Values estimated by a neural network for possibly hypothetical materials (not first-principles results):

[ML-PBE0] CaHfGeO5 (C2/c): electronic dielectric constant = 3.27
[ML-r2SCAN+U and HSE06] FeNbBr6 (P-1): electronic dielectric constant = 4.64
[ML-DFT-r2SCAN] CaLaMgAsO6 (Pc): electronic dielectric constant = 3.92
[ML-DFT-r2SCAN] Ba16HfSn7S32 (P1): ion-clamped dielectric constant (r²SCAN) = 4.93
[ML-HSE06, on the structure from r2SCAN+D4] Hg3As8 (P-3m1): high-frequency dielectric constant (HSE06) = 11.7
[ML-DFT-HSE06] Ca2LuInSe4 (Cmmm): electronic dielectric constant = 6.64
[ML-DFT-HSE06] AgGaTeS (I212121): electronic dielectric constant = 7.24
[ML-DFT-r2SCAN] CsDyP2O7·2H2O (P21/c): ion-clamped dielectric constant (r²SCAN) = 2.55
[ML-DFT-HSE06] Be2CuBSe2S2 (P-3m1): electronic dielectric constant = 6.05
[ML-DFT-r2SCAN] TaBi4Sb3O16 (R-3): electronic dielectric constant = 5.13
[ML-DFT-HSE06] AsVO4 (P2/c): electronic dielectric constant = 5.27
[ML-DFT-HSE06] PbFCl-type DyOCl: electronic dielectric constant = 3.83
[ML-DFT-r2SCAN] GeAl2Te4 (P4/nnc): electronic dielectric constant = 11.4
[ML-DFT-HSE06] monoclinic YbO(OH): electronic dielectric constant = 3.44
[ML-DFT-r2SCAN] Rb4AuI3 (Cmmm): electronic dielectric constant = 2.93
[ML-r2SCAN0] SrP2O6 (P21/c): electronic dielectric constant = 2.39
[ML-DFT-r2SCAN] double perovskite Ca2ScNbO6: ion-clamped dielectric constant (r²SCAN) = 4.52
[ML-DFT-HSE06] SrLaInS4 (Pnma): electronic dielectric constant = 5.15
[ML-r2SCAN+U and HSE06] AsSiVO6 (P42nm): electronic dielectric constant = 4.37
[ML-DFT-r2SCAN] RbHg2InS4 (I222): ion-clamped dielectric constant (r²SCAN) = 5.01
[ML-DFT-HSE06] YAg2O4 (I41/a): electronic dielectric constant = 6.50
[ML-HSEsol] CdTe2 (Pnnm): electronic dielectric constant = 11.4
[ML-DFT-HSE06] MnTeO3 (Pnma): electronic dielectric constant = 4.53
[ML-DFT-r2SCAN] Tl3YSc2Te6 (C2/m): ion-clamped dielectric constant (r²SCAN) = 10.2
[ML-DFT-r2SCAN] Na3PO2S2 (Pbca): electronic dielectric constant = 2.94
[ML-r2SCAN and HSE06] BaCr2Te4 (Pmmn): electronic dielectric constant = 9.6
[ML-DFT-r2SCAN] LuGa3O6 (R-3m): electronic dielectric constant = 3.93
[ML-r2SCANh] YCuTe2 (P3m1): electronic dielectric constant = 9.5
[ML-DFT-r2SCAN] RbNaGeSnTe4 (I-4): ion-clamped dielectric constant (r²SCAN) = 8.1
[ML-DFT-r2SCAN] CdMn(CO3)2 (P-421c): ion-clamped dielectric constant (r²SCAN) = 3.11
[ML-DFT-HSE06] K4CuV5O15Cl (P4): electronic dielectric constant = 3.26
[ML-HSE06, on the structure from r2SCAN] YThO2N (P3m1): high-frequency dielectric constant (HSE06) = 4.89